ML estimates for real and hypothetical materials (not calculations):

[ML-DFT (r2SCAN)] Mn2ZnPt3Se6 (space group Amm2): modulus of elasticity in shear = 22 GPa
[ML-r²SCAN+rVV10] ScSeS(0 1 2) surface (space group Pnma, No. 62): surface energy = 0.5 J/m^2
[ML-r²SCAN with HSE06 band edges] RhGa contact to cadmium selenide (000-1) (remark: this method failed a lab check): φBn = 0.1 eV
[ML-r²SCAN with HSE06 band edges] CsRbGa2As2O7 (space group Imm2, No. 44), O self-interstitial (remark: further charges may be stable): acceptor ionization energy (0/1−) = 2.4 eV
[an ML model of a dielectric-dependent hybrid + SOC] SrTi0.5Zr0.5O3/Ag0.5K0.5TaO3 grown on KTaO3(001) (remark: this method failed a lab check): valence band offset (SrZr0.5Ti0.5O3 relative to K0.5Ag0.5TaO3) = -0.3 eV
[ML-r²SCAN+rVV10] amorphous As11Ga89 (remark: a learned potential made the glass): formation energy relative to the pure elements = 0.1 eV per atom
[ML-DFT (r2SCAN)] amorphous Si–Y–Sc–O–N (21.5 at.% Si, 17 at.% Y, 2 at.% Sc, 35.7 at.% O and 23.8 at.% N) (remark: a learned potential made the glass): energy of formation (E_form) = -2.6 eV per atom
[ML-r²SCAN+U] CaNiGe2O6 (space group C2/c, No. 15) (remark: without LO-TO splitting): top zone-centre optical mode = 856 cm^-1
[ML-r²SCAN on a learned potential's paths] Mg3InGa (space group P2_1/m, No. 11), diffusion of interstitial Mg, path: the easiest: migration energy = 0.1 eV
[ML-DFT (r2SCAN)] amorphous ZrNbB (atomic ratio Zr:Nb:B = 43:26:31) (remark: a learned potential made the glass): density = 6.6 g/cm3
[an ML model of the study of adsorption in HSE06+D4 (starting from r²SCAN's structures)] YTi2GeSi4(0 1 0) surface (space group Cmcm, No. 63): adsorption energy ΔE_O calculated with HSE06+D4 = -0.6 eV
[ML-DFT (r2SCAN)] La2Sn5 contact to 6H-SiC(000-1): interface energy per unit area = 1.5 J/m^2
[ML-DFT (r2SCAN)] SrIr4Ga2Ge4 (space group I-42m, No. 121): electron effective mass m* = 0.9 m0
[ML-RPBE] Nb4AlC2P(10-11) surface (space group P-6m2, No. 187): RPBE ΔE_ads(*O) = -1.9 eV
[ML-DFT (r2SCAN)] Fe3ZrZn4 (space group P4/mmm, No. 123): bulk modulus B0 = 123 GPa
[ML-DFT (r2SCAN)] face-centered cubic aluminium, dilute Mg impurity: heat of solution with respect to the pure elemental solute = 0.3 eV